Estimated by a model fitted to DFT

With ML-estimated r²SCAN+rVV10, we obtain for a Pna2_1 CdP2 (100)/P-4m2 CdZnTe2 (100) [zincblende (110)] junction an ideal work of separation of 0.47 J/m^2.
With ML-estimated r²SCAN+rVV10, we obtain for a P6_3/mcm Zr5Ge3 (0001)/Cmcm NiB (111) junction an ideal work of separation of 3 J/m^2.
Calculations on a R-3m SrSn2As2 (0001)/Cmcm YSi (001) junction with ML-estimated r²SCAN+rVV10 yield an ideal work of separation of 0.82 J/m^2.
Calculations on Pnma ZrGe(001) on P42/nmc HfO2(100) with ML-estimated r²SCAN+rVV10 (remark: this method failed a lab check: work of separation) yield an ideal work of separation of 1.56 J/m^2.
With ML-estimated r²SCAN+rVV10, we obtain for a Fm-3m Pt (111)/P3_221 SiO2 (10-11) junction (remark: this method failed a lab check: work of separation) an ideal work of separation of 2.04 J/m^2.
Calculations on a P2_13 PdGa (111)/Cmcm Nb2B3 (010) junction with ML-estimated r²SCAN+rVV10 yield an ideal work of separation of 4.1 J/m^2.
Calculations on P4/mmm MnIr(110) on Aem2 Bi2TeO5(100) with ML-estimated r²SCAN+rVV10 (remark: this method failed a lab check: work of separation) yield an ideal work of separation of 1.72 J/m^2.
With ML-estimated r²SCAN+rVV10, we obtain for an I4_1/amd ZrSiO4 (110)/I4/mcm SrS2 (001) junction an ideal work of separation of 0.88 J/m^2.
Calculations on a C2/c SrAl4O7 (100)/I-4 InPS4 (100) junction with ML-estimated r²SCAN+rVV10 yield an ideal work of separation of 0.71 J/m^2.
With ML-estimated r²SCAN+rVV10, we obtain for a Pm-3m MgAg (100)/Fm-3m YB12 (100) junction an ideal work of separation of 2.44 J/m^2.
Calculations on the Ir (111)/Sr-terminated cubic perovskite-structured SrVO3 (001) interface with ML-estimated r²SCAN+rVV10 (remark: this method has passed no lab check, and failed one on pairs that react) yield an ideal work of separation of 1.5 J/m^2.
Calculations on P6/mmm VB2(10-12) on Fm-3m Pt(110) with ML-estimated r²SCAN+rVV10 yield an ideal work of separation of 5 J/m^2.
Calculations on a Pm-3m K3OI (100)/Cmce Bi2TeO6 (010) junction with ML-estimated r²SCAN+rVV10 yield an ideal work of separation of 1.85 J/m^2.
With ML-estimated r²SCAN+rVV10, we obtain for a Fm-3m Rh (100)/P6_3/mmc PtSn (10-10) junction an ideal work of separation of 3.22 J/m^2.
With ML-estimated r²SCAN+rVV10, we obtain for the Ce (001)/MoSi-terminated A15-structured Mo3Si (001) interface (remark: this method has passed no lab check, and failed one on pairs that react) an ideal work of separation of 3.12 J/m^2.
Calculations on Fm-3m CaF2(111) on F-43m GaAs(111)B with ML-estimated r²SCAN+rVV10 yield an ideal work of separation of 0.48 J/m^2.
With ML-estimated r²SCAN+rVV10, we obtain for a Pnma Sr3SiO (010)/C2/c BiVO4 (010) junction an ideal work of separation of 1.49 J/m^2.
Calculations on a P6_3/mmc K3Sb (0001)/Fm-3m RbI (100) junction with ML-estimated r²SCAN+rVV10 yield an ideal work of separation of 0.24 J/m^2.
Calculations on a Cmcm Pd3Te2 (010)/Pm-3m KZnF3 (110) junction with ML-estimated r²SCAN+rVV10 (remark: this method failed a lab check: work of separation) yield an ideal work of separation of 0.53 J/m^2.
With ML-estimated r²SCAN+rVV10, we obtain for a Fm-3m LaTe (100)/Fm-3m NdTe (100) junction an ideal work of separation of 1.2 J/m^2.
With ML-estimated r²SCAN+rVV10, we obtain for an I4/mcm Mo5Ge3 (101)/R3m MoS2 (0001) junction (remark: this method failed a lab check: work of separation) an ideal work of separation of 0.99 J/m^2.
Calculations on Pm-3m HoTl(111) on Cmce Ga(001) with ML-estimated r²SCAN+rVV10 yield an ideal work of separation of 2.08 J/m^2.
Calculations on a Cmcm CrB (010)/P-3m1 HfTe2 (0001) junction with ML-estimated r²SCAN+rVV10 yield an ideal work of separation of 1.47 J/m^2.
With ML-estimated r²SCAN+rVV10, we obtain for a P6_3/mmc Cd (0001)/I-42m Zr3GeO8 (101) junction (remark: this method failed a lab check: work of separation) an ideal work of separation of 0.89 J/m^2.
With ML-estimated r²SCAN+rVV10, we obtain for a Pm-3m YMg (100)/P4/mmm Sr2Nb5O9 (001) junction an ideal work of separation of 2.23 J/m^2.
Calculations on a P6_3/mmc Ti2GaC (10-10)/Pnma BaH2 (011) junction with ML-estimated r²SCAN+rVV10 (remark: this method failed a lab check: work of separation) yield an ideal work of separation of 0.99 J/m^2.
With ML-estimated r²SCAN+rVV10, we obtain for R-3m RbLuSe2(0001) on P-3m1 Pd3P2S8(0001) an ideal work of separation of 0.56 J/m^2.
Calculations on a P4/mcc NbTe4 (100)/Cmcm CaTi2O4 (001) junction with ML-estimated r²SCAN+rVV10 yield an ideal work of separation of 1.38 J/m^2.
Calculations on P41212 Ti5Si4(001) on P-6m2 WN(10-10) with ML-estimated r²SCAN+rVV10 yield an ideal work of separation of 2.73 J/m^2.
With ML-estimated r²SCAN+rVV10, we obtain for a Pnma YCuS2 (001)/P6_3mc CdBr2 (0001) [4H polytype] junction an ideal work of separation of 0.21 J/m^2.
Calculations on C2/m CoGe(001) on I4/mmm Gd2BiO2(101) with ML-estimated r²SCAN+rVV10 yield an ideal work of separation of 2.03 J/m^2.
Calculations on a Fm-3m Ag (110)/Im-3m Nb (110) junction with ML-estimated r²SCAN+rVV10 yield an ideal work of separation of 2.9 J/m^2.